These notes report only estimates from a machine-learned model of what the named methods would give, not calculations or measurements. Some random noise has been added.

Note on Al at a site normally held by Si at the boundary between Si(111) and a film of Fe3Si (D03) (remark: an idealized interface): interface segregation energy (referenced to the dopant inside the semiconductor, negative if the best interface site attracts it) with ML-r2SCAN is -1.5 eV.
Evaluating the dopant segregation energy (positive if the dopant prefers the semiconductor interior to every interface site) for V3Ge on Si(001) with Pt at an interstitial site at the interface (remark: an idealized interface) with ML-r2SCAN gives -2.05 eV.
Our ML-r2SCAN estimate of the interfacial segregation energy (energy at the preferred interface site, taking the semiconductor interior as zero) for the Se_Si substitutional defect placed at the V-on-SiGe(110) interface (remark: an idealized interface) is -2.57 eV.
ML-r2SCAN segregation energy (dopant energy at the best interface site minus that inside the semiconductor) for Pt at an interstitial site where VSi2 meets Ge(110) (remark: an idealized interface): -2.68 eV.
For a system consisting of La2Ni3 on Si(110) with the Ga-on-Si substitution at the interface (remark: an idealized interface), the ML-r2SCAN dopant segregation energy (best interface site relative to the semiconductor interior, negative if the interface is preferred) is -0.94 eV.
The ML-r2SCAN number for the interface segregation energy (referenced to the dopant inside the semiconductor, negative if the best interface site attracts it) of one Bi atom in place of a host Ge atom sitting between the Y2Au film and the Ge(001) surface (remark: an idealized interface) is -1.53 eV.
